Neural-network predictions for real and hypothetical materials

ML-r2SCAN+rVV10 run on CuZn(110)/SiO₂(001) (α-cristobalite type) interface (remark: this method failed a lab check) finished: θ_c = 92 deg
ML-r2SCAN meta-GGA run on Ti6NbPt3N3 (Pm) finished: ε_2^inter(3 eV) = 15.3
ML-r2SCAN meta-GGA run on orthorhombic ZrV₅Mo₆ (Immm) finished: ε_2^inter(0.75 eV) = 49.0
ML-r2SCAN meta-GGA run on monoclinic Co₃Ni₈Pt₄ (C2/m) finished: Young modulus = 249 GPa
ML-r2SCAN+rVV10 shifted to the HSE06 gap run on CsNaS (P4/nmm) finished: n_c(589 nm) = 1.99
ML-r2SCAN+rVV10 shifted to the HSE06 gap run on C16H14Br2N2O2 (P21/c) finished: photon energy hν at the 10 per micron onset of direct absorption = 3.95 eV
ML-r2SCAN meta-GGA run on monoclinic ZrInCu (P2/c) finished: density = 7.89 g/cm3
ML-r2SCAN meta-GGA run on tetragonal La₃ZnIn₂Ga₃Ag₃ (I-4m2) finished: K = 68 GPa
ML-r2SCAN shifted to the HSE06 gap run on monoclinic CsLa₃Ta₂TeO₁₃ (C2/m) finished: refractive index at 589 nm = 1.96
ML-r2SCAN meta-GGA run on orthorhombic Ta₂Rh₃Pd₃ (Pmmm) finished: mean ε2 over 800–2500 nm (interband only, no Drude term) = 27.3
ML-r2SCAN meta-GGA run on hexagonal MgCu₆P₄ (P-6m2) finished: ε_2^inter(2 eV) = 10.6
ML-r2SCAN + spin-orbit coupling run on orthorhombic Y₂TeN₅ (Pnnm) finished: energy separation of the spin-split valence bands = 0.00 meV
ML-r2SCAN+U run on ZnCdCoF6 (P-31c) finished: stiffness matrix element C11 = 147 GPa
ML-r2SCAN meta-GGA run on monoclinic Ca₃Ti₃Si₃Ni₂Ir₁₂ (C2/m) finished: ε_2^inter(1.5 eV) = 28.2
ML-r2SCAN meta-GGA run on monoclinic LaHoMo₂I₂O₈ (P2₁) finished: zero-point energy correction = 58.2 meV/atom
ML-r2SCAN meta-GGA run on monoclinic Sc₂MgPtO₆ (P2₁/c) finished: predicted smallest same-k valence-to-conduction gap with SOC = 2.64 eV